compound, symmetry, case, functional, formation energy [eV]
trigonal CaVInNi₂Pd₆, P3̄m1, "neutral calcium vacancy defect, Ca-rich", ML-r2SCAN, 3.2